{"formula": "TaSbO4", "sg": "Cmmm", "xc": "ML-r2SCAN+U", "estimated E_gap [eV]": 1.08}
{"formula": "Mg3ScCoSi3Ni13Sn18", "sg": "P3m1", "xc": "ML-r2SCAN meta-GGA", "estimated E_gap [eV]": 0.00}